Rough figures, taken from calculations and perturbed at random

{"formula": "α-quartz SiO2", "case": "B in place of one Si atom paired with Hf substituting for Si", "xc": "approximate HSE06", "Fermi-level-dependent binding energy at mid-gap [eV]": 0.69}
{"formula": "BN", "sg": "F-43m", "case": "interstitial Hf atoms, q = +4, zinc-blende", "xc": "approximate r2SCAN", "rate-limiting migration barrier (in all three dimensions) [eV]": 3.99}
{"formula": "polar orthorhombic HfO2", "sg": "Pca21", "case": "N_O-Si_Hf pair", "xc": "approximate HSE06", "remark": "some electrons of N_O–Si_Hf(-2) may be the host's own; some electrons of N_O–Si_Hf(-3) may be the host's own", "transition level above valence band (-2/-3) [eV]": 5.49}
{"formula": "cubic Sc2O3", "case": "nearest-neighbour pair of F substituting for O and one Mg atom in place of a host Sc atom", "xc": "approximate HSE06", "energy released by the reaction F_O(+1) + Mg_Sc(0) → F_O–Mg_Sc(+1) [eV]": 0.12}
{"formula": "hexagonal GaN", "case": "nearest-neighbour configuration of a vacant N site and As at a site normally held by N", "xc": "approximate HSE06", "charge-neutral pair binding energy [eV]": 0.62}
{"formula": "alpha-Al2O3", "case": "vacancy of Al next to interstitial H", "xc": "approximate HSE06", "remark": "the host may rearrange around v_Al–H_i(-4); v_Al–H_i(-4) may not be converged; v_Al can rearrange into a lower defect", "binding energy (positive if they attract) (v_Al(-3) + H_i(-1) → v_Al–H_i(-4)) [eV]": -1.2}
{"formula": "rock-salt MgO", "case": "vacant Mg site paired with a H_i interstitial", "xc": "approximate HSE06", "binding energy (attraction positive) for v_Mg(-2) + H_i(+1) → v_Mg–H_i(-1) [eV]": 2.77}
{"formula": "rhombohedral LaAlO3", "case": "N on O's site next to a vacancy of Al", "xc": "approximate HSE06", "ε(+1/-3) above the valence band maximum [eV]": 2.33}
{"formula": "bixbyite In2O3", "case": "interstitial H next to interstitial O", "xc": "approximate HSE06", "position of the +1/-1 level above the VBM [eV]": 1.84}
{"formula": "B4 ZnO", "case": "vacancy left by a missing O atom next to a vacancy on the O sublattice", "xc": "approximate HSE06", "transition level above valence band (+2/0) [eV]": 1.97}
{"formula": "monoclinic ZrO2", "sg": "P21/c", "case": "C substituting for O and one H atom in an interstitial position side by side", "xc": "approximate HSE06", "remark": "C_O–H_i(+5) may not be converged", "+5/+3 charge-state transition energy above the VBM [eV]": 1.7}
{"formula": "bulk 2H-WS2", "case": "complex of a single O atom replacing S and Re on the W sublattice at nearest-neighbour separation", "xc": "approximate HSE06", "remark": "at or just beyond a band edge in HSE06", "0/-1 level relative to the VBM [eV]": 1.26}
{"formula": "Rh", "case": "In_Rh–V_Rh complex, fcc", "xc": "approximate r2SCAN", "migration energy (in all three dimensions) [eV]": 1.61}
{"formula": "HfZrO4", "sg": "Pc", "case": "Au migration by the interstitial mechanism, ordered ferroelectric, charge -1", "xc": "approximate r2SCAN", "remark": "In r2SCAN a form with the displaced host atom further from the guest, or the host further rearranged, lies up to 0.1 eV below the lowest compact form", "long-range migration barrier (along [1 0 0]) [eV]": 1.03}
{"formula": "4H-SiC", "sg": "P63mc", "case": "Ti_Si-O_i complex", "xc": "approximate HSE06", "transition level above valence band (0/-2) [eV]": 2.68}
{"formula": "rutile SnO2", "case": "single Ga atom replacing Sn and Nb substituting for Sn side by side", "xc": "approximate HSE06", "binding energy for E_F pinned at the valence band's top [eV]": -0.43}
{"formula": "β-Si3N4", "case": "vacancy of N next to interstitial H", "xc": "approximate HSE06", "remark": "v_N–H_i(-4) may not be converged; at or just beyond a band edge in HSE06", "-3/-4 ionization level above the VBM [eV]": 5.9}
{"formula": "GaP", "sg": "F-43m", "case": "Si migration by the vacancy mechanism, zinc-blende, on Ga's site, paired with a vacancy of Ga, charge -2", "xc": "approximate r2SCAN", "diffusion barrier (in all three dimensions) [eV]": 3.23}
{"formula": "wurtzite AlN", "case": "interstitial He [0]", "xc": "approximate r2SCAN", "rate-limiting migration barrier (along [0 0 1]) [eV]": 1.73}
{"formula": "cubic Y2O3", "sg": "Ia-3", "case": "vacancy on the O site", "xc": "approximate HSE06", "+2/+1 level relative to the VBM [eV]": 3.17}
{"formula": "InGaZnO4", "sg": "P2/m", "case": "complex of Si on the Ga site and a V_In vacancy, an ordered alloy", "xc": "approximate HSE06", "remark": "Si_Ga–v_In can rearrange into a lower defect", "complex binding energy, Si_Ga(+1) + v_In(-2) → Si_Ga–v_In(-1) [eV]": 0.56}
{"formula": "InP", "sg": "F-43m", "case": "As migration by the vacancy mechanism, zinc-blende, on P's site, paired with a vacancy of P, charge +1", "xc": "approximate r2SCAN", "migration energy (in all three dimensions) [eV]": 2.56}
{"formula": "La2O3", "sg": "P-3m1", "case": "interstitial Sb [-1], hexagonal", "xc": "approximate HSE06", "kinetic barrier to long-range diffusion (within the (0 0 1) plane) [eV]": 0.52}
{"formula": "CaF2", "sg": "Fm-3m", "case": "complex of interstitial F and the F interstitial at nearest-neighbour separation", "xc": "approximate HSE06", "defect-pair binding energy for F_i(-1) + F_i(-1) → F_i–F_i(-2) [eV]": 0.46}